Machine-learning estimates, not calculations

crystal  symmetry  case  functional  remark  result
HZO (HfZrO$_{4}$)  Pc, #7  Ta-P pair (Ta$_{Hf}$–P$_{Zr}$), ordered arrangement of the alloy atoms  ML-estimated HSE06 hybrid DFT  shallow levels aren't counted  (6-/4-) CTL above the VBM 5.5 eV
monoclinic zirconia  P2$_{1}$/c, #14  Si-Al pair (Si$_{Zr}$–Al$_{Zr}$)  ML-estimated HSE06 hybrid DFT  shallow levels aren't counted  (1-/0) CTL above the VBM 1.01 eV
hexagonal La2O3  P-3m1  Sr on La's site next to interstitial Mn  ML-estimated HSE06 hybrid DFT  -  binding energy of the complex (Sr$_{La}$[1-] + Mn$_{i}$[1+] -> (Sr$_{La}$–Mn$_{i}$)[0], positive means attraction) 0.39 eV
β-silicon nitride  -  O-Be pair (O$_{N}$–Be$_{Si}$)  ML-HSE06 hybrid DFT  -  binding energy of the complex (Be$_{Si}$[2-] + O$_{N}$[1+] -> (Be$_{Si}$–O$_{N}$)[1-], positive means attraction) 2.6 eV
CdTe  F-43m  Co migration by the interstitial mechanism, zinc-blende, charge +2  ML-predicted HSE06 hybrid DFT  -  migration barrier 0.53 eV
monoclinic gallium oxide  -  Li-Mo pair (Li$_{i}$–Mo$_{Ga}$)  ML-predicted HSE06 hybrid DFT  -  binding energy of the complex (neutral defects, positive means attraction) 0.08 eV
cubic scandium oxide  Ia-3, #206  Mo-As pair (Mo$_{Sc}$–As$_{O}$)  ML-HSE06 hybrid DFT  shallow levels aren't counted  (1-/0) CTL above the VBM 4.53 eV
zinc oxide (ZnO)  -  vacancy-Re pair (V$_{O}$–Re$_{Zn}$)  surrogate HSE06 hybrid DFT  shallow levels aren't counted  (3+/4+) CTL above the VBM 0.4 eV